Estimates for ideal, clean interfaces

crystal	functional	remark	result
ZrSi(001) [Cmcm] on top of Ta(110) [Im-3m]	estimated r2SCAN+rVV10	-	ideal work of separation (W_sep) 3.7 J m-2
KNbO3(100) [Amm2] on top of FeP2(101) [Pnnm]	estimated r2SCAN+rVV10	-	ideal work of separation (W_sep) 0.5 J m-2
Pt2Te3(0001) [R-3m] on top of TiGa3(101) [I4/mmm]	estimated r2SCAN+rVV10	-	ideal work of separation (W_sep) 1.2 J m-2
IrO2(101) [P42/mnm] on top of WSi2(001) [I4/mmm]	estimated r2SCAN+rVV10	-	ideal work of separation (W_sep) 3.7 J m-2
MgAg(110) [Pm-3m] on top of HfSi(001) [Pnma]	estimated r2SCAN+rVV10	-	ideal work of separation (W_sep) 2.2 J m-2
P-3m1 Sb2Te(0001) on Cmcm Al2TiO5(011)	estimated r2SCAN+rVV10	this method failed a lab check: work of separation	ideal work of separation (W_sep) 0.2 J m-2
Ni2In3(01-11) [P-3m1] on top of CaSc2O4(001) [Pnma]	estimated r2SCAN+rVV10	this method failed a lab check: work of separation	ideal work of separation (W_sep) 1 J m-2
SrIn2P2(0001) [P63/mmc] on top of SnS2(0001) [P-3m1]	estimated r2SCAN+rVV10	-	ideal work of separation (W_sep) 0.7 J m-2
P63/mmc Ti3Al(10-10) on Cmcm Zr3AlN(010)	estimated r2SCAN+rVV10	-	ideal work of separation (W_sep) 4.2 J m-2
Zr(0001) on MgTiO3(0001) (ilmenite structure)	estimated r2SCAN+rVV10	this method failed a lab check: a work of adhesion's change between two substrates	separation work 1.9 J m-2
Be(0001) in contact with ThO2(111) (fluorite structure)	estimated r2SCAN+rVV10	this method failed a lab check: a work of adhesion's change between two substrates	separation work 1 J m-2
SrZnF4(001) [I41/a] on top of GaP(100) [F-43m]	estimated r2SCAN+rVV10	-	ideal work of separation (W_sep) 1.1 J m-2
FeCo(110) [Pm-3m] on top of Cu3Al(021) [Pmmn]	estimated r2SCAN+rVV10	-	ideal work of separation (W_sep) 3.4 J m-2
Pt3Si(110) [C2/m] on top of Ca3Ti2O7(110) [Cmc21]	estimated r2SCAN+rVV10	this method failed a lab check: work of separation	ideal work of separation (W_sep) 1.3 J m-2
P42/m PdS(110) on F-43m CdTe(110)	estimated r2SCAN+rVV10	-	ideal work of separation (W_sep) 0.6 J m-2
Pt(110) [Fm-3m] on top of MoC(10-11) [P-6m2]	estimated r2SCAN+rVV10	-	ideal work of separation (W_sep) 4.7 J m-2
YNi2(110) [Fd-3m] on top of Ti5Si3(10-10) [P63/mcm]	estimated r2SCAN+rVV10	-	ideal work of separation (W_sep) 4.1 J m-2
GdAlO3(100) [Pnma] on top of Na3PaF8(110) [I4/mmm]	estimated r2SCAN+rVV10	-	ideal work of separation (W_sep) 0.9 J m-2
I4/mcm Ta5Ge3(110) on Pm-3m TbMg(100)	estimated r2SCAN+rVV10	-	ideal work of separation (W_sep) 3.3 J m-2
Ge2ON2(110) [Cmc21] on top of MgAl2O4(111) [Fd-3m]	estimated r2SCAN+rVV10	-	ideal work of separation (W_sep) 2.8 J m-2
Pm-3m SrTl(111) on R-3c InF3(01-12)	estimated r2SCAN+rVV10	this method failed a lab check: work of separation	ideal work of separation (W_sep) 2.9 J m-2
Ba(110) in contact with Sr-terminated SrSnO3(010) (orthorhombic perovskite structure)	estimated r2SCAN+rVV10	this method failed a lab check: a work of adhesion's change between two substrates	separation work 1.1 J m-2
AlAs(110) [F-43m] on top of ZrO2(101) [P42/nmc]	estimated r2SCAN+rVV10	-	ideal work of separation (W_sep) 1.1 J m-2
Sr(001) on PdSi(111) (MnP structure)	estimated r2SCAN+rVV10	this method has passed no lab check, and failed one on pairs that react	separation work 2 J m-2
La(0001) [P63/mmc] on top of GdNbO4(22-1) [C2/c]	estimated r2SCAN+rVV10	this method failed a lab check: work of separation	ideal work of separation (W_sep) 2 J m-2
Fm-3m TiC(100) on Fm-3m Th(111)	estimated r2SCAN+rVV10	-	ideal work of separation (W_sep) 2.9 J m-2
Zr5Si3(10-10) [P63/mcm] on top of Co2MnSi(110) [Fm-3m]	estimated r2SCAN+rVV10	-	ideal work of separation (W_sep) 3.9 J m-2
RuO2(101) [P42/mnm] on top of W(100) [Im-3m]	estimated r2SCAN+rVV10	-	ideal work of separation (W_sep) 4.9 J m-2
ZrNi3(10-10) [P63/mmc] on top of GeO2(101) [P42/mnm]	estimated r2SCAN+rVV10	this method failed a lab check: work of separation	ideal work of separation (W_sep) 2.8 J m-2
Co2B(211) [I4/mcm] on top of Hf(10-10) [P63/mmc]	estimated r2SCAN+rVV10	-	ideal work of separation (W_sep) 4.7 J m-2
ScPt3(100) [Pm-3m] on top of Th(100) [Fm-3m]	estimated r2SCAN+rVV10	-	ideal work of separation (W_sep) 4.4 J m-2
HoRh(100) [Pm-3m] on top of TiSi2(010) [Cmcm]	estimated r2SCAN+rVV10	-	ideal work of separation (W_sep) 4.5 J m-2